These notes report only estimates from a machine-learned model of what the named methods would give, not calculations or measurements. Some random noise has been added.

According to surrogate r²SCAN, the segregation energy (final minus initial energy as the dopant leaves the semiconductor interior for the best interface site) for a single nitrogen interstitial at the junction of Al$_2$O$_3$ and Si$_3$Ge(001) (remark: an idealized interface; a learned potential made the glass) equals -2.5 eV.
Applied to Ir(111)/ZrO$_2$(111) (baddeleyite structure) with silicon at a dose of 3.0e14 cm^-2 between film and substrate (remark: this method failed a lab check: a work of adhesion's change between two substrates), surrogate r2SCAN+rVV10 gives the separation energy per unit area (after relaxation, impurity kept on the side that minimizes the energy) as about 1.0 J m-2.
The surrogate HSE data give the binding energy (positive if they attract) (between neutral defects) for a complex of a Na dopant on a Si site and interstitial O in zincblende Si0.5Ge0.5 (F-43m, atomically ordered alloy) as about 1.37 eV.
When the Nb(110)/TiO2-terminated BaTiO$_3$(001) (cubic perovskite structure) stack with 8.4 zirconium atoms per square nanometre between the layers (remark: this method failed a lab check: a work of adhesion's change between two substrates) is treated with surrogate r2SCAN+rVV10, the relaxed work of separation is 3.2 J m-2.
For a system consisting of an extra aluminum atom between lattice sites attached to the vacancy-centred Bi3V cluster in diamond-cubic germanium, the surrogate HSE incremental binding energy (separate cluster and interstitial minus the combined complex, all neutral) is 2.44 eV.
The surrogate r²SCAN number for the interfacial dopant segregation energy of one nitrogen atom in place of a host Si atom where LaIr$_2$ meets SiGe(001) (remark: an idealized interface) is about -2.9 eV.
In the surrogate r²SCAN description of tellurium on the Si sublattice at the interface of Si(001) with an overlayer of TiIr (remark: an idealized interface), the interface segregation energy (lowest-energy interface site minus semiconductor bulk site) is -1.57 eV.
Within the surrogate HSE approximation, the interstitial binding energy (relative to the existing neutral cluster and a distant neutral interstitial, positive if bound) for an interstitial zinc atom bound to the vacancy-centred S2V cluster in diamond-cubic Ge (Fd-3m) takes the value about 3.7 eV.
Going by surrogate HSE, the interstitial-to-cluster binding energy for a single molybdenum interstitial trapped by a monovacancy with three In substituted in its first shell in diamond cubic silicon (remark: all defects neutral) should be about 1.63 eV.
If surrogate r²SCAN is used for a single zinc atom replacing Si in the interfacial region of PdGa (relaxed from COD 8103055)/Si(001) (remark: an idealized interface), the resulting segregation energy per dopant atom is -1.47 eV.
Our surrogate HSE estimate of the capture energy (drop in energy on adding one neutral interstitial to the neutral cluster) for an interstitial niobium atom trapped by the vacancy-centred Se4V cluster in silicon-I is 0.4 eV.
For the HfGe$_2$ (C49)/Ge(001) interface with one carbon atom in an interstitial position (remark: an idealized interface), we find the surrogate r²SCAN segregation energy per dopant atom to be -3.1 eV.
Within surrogate HSE, the incremental interstitial binding energy for one silver atom in an interstitial position added to the Ge4V cluster in diamond cubic Si (remark: all defects neutral) comes to about 4.2 eV.
In the surrogate r²SCAN description of the fluorine interstitial at the SiGe(110) face beneath a layer of Pd (remark: an idealized interface), the interface segregation energy is -1.3 eV.
Applied to the complex formed by a substitutional Pd impurity and a substitutional B impurity in diamond cubic elemental silicon, surrogate HSE gives the pairing energy for neutral pair from neutral constituents (positive if bound) as 0.27 eV.
Within surrogate HSE, the binding energy of the complex (neutral defects, positive if bound) for a complex of Co substituting for Ce and Sb substituting for O in ceria (CeO2) (Fm-3m, No. 225) comes to about 5.6 eV.
